Surrogate-model predictions

At the estimated r2SCAN+rVV10 level, YSb(100) [Fm3̄m]/TiO(201̄) [C2/m] shows a work of separation W_sep of 1.24 J m-2.

At the estimated r2SCAN+rVV10 level, TaSb₂(001) [C2/m]/Pt(100) [Fm3̄m] shows a work of separation W_sep of 4.58 J m-2.

According to estimated r2SCAN+rVV10, Cr₃Si(111) [Pm3̄n]/Tl₂O(0001) [R3̄m] (remark: this method failed a lab check: work of separation) has a work of separation W_sep of 1.5 J m-2.

At the estimated r2SCAN+rVV10 level, Ibam V6Si5(011) on Fd-3m LaRu2(110) shows a work of separation W_sep of 4.23 J m-2.

According to estimated r2SCAN+rVV10, a Ga(010)/Ti-terminated CaTiO₃(010) stack (remark: this method failed a lab check: a work of adhesion's change between two substrates) has a work of separation W_sep of 0.89 J m-2.

According to estimated r2SCAN+rVV10, Si(100) [Fd3̄m]/BaZnF₄(110) [Cmc2₁] has a work of separation W_sep of 1.25 J m-2.

At the estimated r2SCAN+rVV10 level, ScPt₃(111) [Pm3̄m]/MoO₂(100) [P2₁/c] shows a work of separation W_sep of 2.46 J m-2.

At the estimated r2SCAN+rVV10 level, PaAs₂(001) [P4/nmm]/Te(101̄0) [P3₁21] (remark: this method failed a lab check: work of separation) shows a work of separation W_sep of 0.59 J m-2.

According to estimated r2SCAN+rVV10, InBi(001) [P4/nmm]/Pd₇Se₂(101̄) [P2₁/c] has a work of separation W_sep of 1.72 J m-2.

At the estimated r2SCAN+rVV10 level, P63/mmc Cr2AlC(0001) on Fm-3m ZrN(100) shows a work of separation W_sep of 2.85 J m-2.

According to estimated r2SCAN+rVV10, KBr(110) [Fm3̄m]/Rb₂S(110) [Fm3̄m] has a work of separation W_sep of 0.35 J m-2.

At the estimated r2SCAN+rVV10 level, YScO₃(110) [Pnma]/GdScO₃(110) [Pnma] shows a work of separation W_sep of 3.97 J m-2.

According to estimated r2SCAN+rVV10, P-3m1 Sc2C(0001) on I4/mmm Ba2SnO4(001) (remark: this method failed a lab check: work of separation) has a work of separation W_sep of 1.32 J m-2.

According to estimated r2SCAN+rVV10, CdCl₂(0001) [R3̄m]/LaNbO₄(221̄) [C2/c] has a work of separation W_sep of 0.55 J m-2.

According to estimated r2SCAN+rVV10, P63/mmc Hf(10-11) on P6322 Ni3N(11-21) has a work of separation W_sep of 5.75 J m-2.

According to estimated r2SCAN+rVV10, Pm-3m ScAl3(111) on Fm-3m NdSe(100) has a work of separation W_sep of 1.4 J m-2.

At the estimated r2SCAN+rVV10 level, NbN(101̄1) [P6̄m2]/LiRhO₂(101̄4) [R3̄m] (remark: this method failed a lab check: work of separation) shows a work of separation W_sep of 3.8 J m-2.

According to estimated r2SCAN+rVV10, RhTe(101̄0) [P6₃/mmc]/LaPt₂(110) [Fd3̄m] has a work of separation W_sep of 2.09 J m-2.

According to estimated r2SCAN+rVV10, NiMnSb(100) [F4̄3m]/TaO₂(100) [P4₂/mnm] has a work of separation W_sep of 1.52 J m-2.

According to estimated r2SCAN+rVV10, Pnma NiSi(001) on P4/mmm MnAl(001) has a work of separation W_sep of 3.69 J m-2.

According to estimated r2SCAN+rVV10, TlF(100) [Pbcm]/SiGe(110) [F4̄3m] has a work of separation W_sep of 0.37 J m-2.

At the estimated r2SCAN+rVV10 level, Ni₅Ge₃(100) [C2]/ZnS(110) [F4̄3m] (remark: this method failed a lab check: work of separation) shows a work of separation W_sep of 1.26 J m-2.

According to estimated r2SCAN+rVV10, W(100) [Im3̄m]/SrHBr(001) [P4/nmm] (remark: this method failed a lab check: work of separation) has a work of separation W_sep of 0.66 J m-2.

According to estimated r2SCAN+rVV10, TiC(100) [Fm3̄m]/Sr₂B₂O₅(001) [P2₁/c] (remark: this method failed a lab check: work of separation) has a work of separation W_sep of 0.71 J m-2.

According to estimated r2SCAN+rVV10, ZrSi(010) [Cmcm]/GaN(112̄0) [P6₃mc] (remark: this method failed a lab check: work of separation) has a work of separation W_sep of 2.47 J m-2.

At the estimated r2SCAN+rVV10 level, Nd₂O₂Se(011̄1) [P3̄m1]/LiC(101) [Immm] shows a work of separation W_sep of 0.94 J m-2.

According to estimated r2SCAN+rVV10, Rh₂P(110) [Fm3̄m]/Cu₃Al(001) [Pmmn] has a work of separation W_sep of 2.84 J m-2.

According to estimated r2SCAN+rVV10, Pd₇Se₄(100) [P2₁2₁2]/HfO₂(101̄) [P2₁/c] (remark: this method failed a lab check: work of separation) has a work of separation W_sep of 1.1 J m-2.

At the estimated r2SCAN+rVV10 level, Zr(101̄1) [P6₃/mmc]/Ni₃N(112̄1) [P6₃22] shows a work of separation W_sep of 5.4 J m-2.

According to estimated r2SCAN+rVV10, Pm-3m SrTl(100) on Fm-3m Ir(100) has a work of separation W_sep of 3.39 J m-2.

According to estimated r2SCAN+rVV10, P₂O₅(100) [Pnma]/Rb₂PtCl₆(110) [Fm3̄m] has a work of separation W_sep of 0.17 J m-2.

At the estimated r2SCAN+rVV10 level, Fm-3m Al(100) on P4/mmm CoPt(100) shows a work of separation W_sep of 4.58 J m-2.